Estimated by a model fitted to DFT

Calculations on I41/amd Sn(110) on Pm-3m LiTl(100) with surrogate r²SCAN+rVV10 yield an ideal work of separation of 1.24 J/m².

Calculations on R3m GeTe(11-20) on I4/mmm KrF2(101) with surrogate r²SCAN+rVV10 yield an ideal work of separation of 1.8 J/m².

Calculations on β-Ta<sub>2</sub>N (10-10) deposited on monoclinic NbSb<sub>2</sub> (001) with surrogate r²SCAN+rVV10 yield an ideal work of separation of 3.48 J/m².

With surrogate r²SCAN+rVV10, we obtain for cubic Ag<sub>2</sub>O (100) deposited on tetragonal NiSi<sub>3</sub>P<sub>4</sub> (100) an ideal work of separation of 2.32 J/m².

With surrogate r²SCAN+rVV10, we obtain for spinel MgSc<sub>2</sub>S<sub>4</sub> (110) deposited on rhombohedral MnTiO<sub>3</sub> (10-14) an ideal work of separation of 1.13 J/m².

With surrogate r²SCAN+rVV10, we obtain for Ba(110) on NiGe(011) (MnP structure) (remark: this method has passed no lab check, and failed one on pairs that react) an ideal work of separation of 2.09 J/m².

Calculations on trigonal Li<sub>2</sub>CeP<sub>2</sub> (0001) deposited on rhombohedral Al<sub>2</sub>O<sub>3</sub> (11-23) with surrogate r²SCAN+rVV10 yield an ideal work of separation of 1.56 J/m².

Calculations on Pm-3m FeRh(100) on I-4 Ni3P(100) with surrogate r²SCAN+rVV10 yield an ideal work of separation of 4.53 J/m².

With surrogate r²SCAN+rVV10, we obtain for Pm-3m LuMg(111) on R-3m RbDyO2(0001) (remark: this method failed a lab check: work of separation) an ideal work of separation of 0.24 J/m².

Calculations on P6/mmm ThNi2(0001) on Pbcn MgTe2O5(010) with surrogate r²SCAN+rVV10 (remark: this method failed a lab check: work of separation) yield an ideal work of separation of 4.57 J/m².

Calculations on hexagonal LaZn<sub>5</sub> (0001) deposited on orthorhombic BaCl<sub>2</sub> (001) with surrogate r²SCAN+rVV10 (remark: this method failed a lab check: work of separation) yield an ideal work of separation of 0.57 J/m².

With surrogate r²SCAN+rVV10, we obtain for tetragonal W<sub>2</sub>B (101) deposited on perovskite YCrO<sub>3</sub> (001) (remark: this method failed a lab check: work of separation) an ideal work of separation of 2.95 J/m².

With surrogate r²SCAN+rVV10, we obtain for L21 Co<sub>2</sub>MnAl (111) deposited on cubic RuAl (110) an ideal work of separation of 4.32 J/m².

With surrogate r²SCAN+rVV10, we obtain for Fm-3m NbN(100) on Pbca HfO2(001) (remark: this method failed a lab check: work of separation) an ideal work of separation of 1.79 J/m².

Calculations on TaN (10-10) (P-6m2) deposited on cubic LiZn (100) with surrogate r²SCAN+rVV10 yield an ideal work of separation of 1.56 J/m².

Calculations on tetragonal GeO<sub>2</sub> (100) deposited on monoclinic Ta<sub>2</sub>O<sub>5</sub> (110) with surrogate r²SCAN+rVV10 yield an ideal work of separation of 0.44 J/m².

With surrogate r²SCAN+rVV10, we obtain for WC-type MoP (0001) deposited on trigonal BaMg<sub>2</sub>Sb<sub>2</sub> (10-11) (remark: this method failed a lab check: work of separation) an ideal work of separation of 1.9 J/m².

With surrogate r²SCAN+rVV10, we obtain for tetragonal CoPt (001) deposited on antifluorite Rh<sub>2</sub>P (111) an ideal work of separation of 3.01 J/m².

With surrogate r²SCAN+rVV10, we obtain for Fd-3m YIr2(110) on Pa-3 RuTe2(110) (remark: this method failed a lab check: work of separation) an ideal work of separation of 2.75 J/m².

Calculations on tetragonal MnIr (112) deposited on hexagonal GaN (11-20) with surrogate r²SCAN+rVV10 (remark: this method failed a lab check: work of separation) yield an ideal work of separation of 2.5 J/m².

Calculations on Fm-3m ErAs(100) on P4/nmm BiOCl(001) with surrogate r²SCAN+rVV10 (remark: this method failed a lab check: work of separation) yield an ideal work of separation of 0.69 J/m².

Calculations on orthorhombic Ni<sub>3</sub>B (010) deposited on rhombohedral Fe<sub>2</sub>O<sub>3</sub> (0001) with surrogate r²SCAN+rVV10 (remark: this method failed a lab check: work of separation) yield an ideal work of separation of 3.04 J/m².

With surrogate r²SCAN+rVV10, we obtain for orthorhombic Rh<sub>2</sub>O<sub>3</sub> (010) deposited on orthorhombic NaAlF<sub>4</sub> (010) an ideal work of separation of 0.43 J/m².

Calculations on the tetragonal InBi(001)/cubic Cs₂PtCl₆(110) interface with surrogate r²SCAN+rVV10 (remark: this method failed a lab check: work of separation) yield an ideal work of separation of 0.24 J/m².